Machine-learning estimates, not calculations

According to ML-estimated HSE06, a defect pair of a Zn atom occupying a Si lattice site and N in an interstitial position (Zn_Si–N_i) in 4H-silicon carbide (remark: shallow levels aren't counted) has a transition level above valence band (-1/-2) of 2.39 eV. According to surrogate HSE06, a defect pair of a Ca atom occupying a Si lattice site and a Ca atom occupying a Si lattice site (CaSi–CaSi) in alpha-quartz silicon dioxide (P3_221) (remark: shallow levels aren't counted) has a transition level above valence band (-3/-4) of 4.83 eV. According to ML-estimated HSE06, a defect pair of a Ga atom occupying an Al lattice site and a Ta atom occupying an Al lattice site (GaAl–TaAl) in aluminum nitride (remark: shallow levels aren't counted) has a transition level above valence band (-1/-2) of 5.46 eV. At the estimated HSE06 level, Ba on Hf's site next to interstitial N in monoclinic HfO2 (P21/c) shows a binding energy (positive if they attract) (Ba_Hf(-1) + N_i(+2) → Ba_Hf–N_i(+1)) of 1.99 eV. At the ML-HSE06 level, Pd on Si's site next to interstitial Fe in diamond cubic Si (Fd-3m) shows a binding energy (positive if they attract) (Pd_Si(0) + Fe_i(0) → Pd_Si–Fe_i(0)) of 0.98 eV. According to ML-HSE06, Si on C's site next to Zn on C's site in C (Fd-3m) (remark: shallow levels aren't counted) has a transition level below conduction band (+1/0) of 5.19 eV. According to estimated HSE06, a defect pair of a Ga atom occupying a Zr lattice site and an In atom occupying a Zr lattice site (GaZr–InZr) in monoclinic zirconium dioxide (remark: shallow levels aren't counted) has a transition level above valence band (+1/0) of 0.42 eV. At the estimated HSE06 level, a defect pair of a S atom occupying an O lattice site and a Sn atom occupying an In lattice site (SO–SnIn) in bixbyite indium(III) oxide (remark: shallow levels aren't counted) shows a transition level above valence band (+3/+1) of 1.12 eV. According to ML-HSE06, B on Sr's site next to a vacancy of O in tetragonal SrTiO3 (I4/mcm) (remark: shallow levels aren't counted) has a transition level above valence band (+3/+1) of 3.1 eV. According to ML-HSE06, a defect pair of F in an interstitial position and H in an interstitial position (F_i–H_i) in HZO (Pc) (ordered mixed crystal) (remark: shallow levels aren't counted) has a transition level above valence band (0/-2) of 4.15 eV.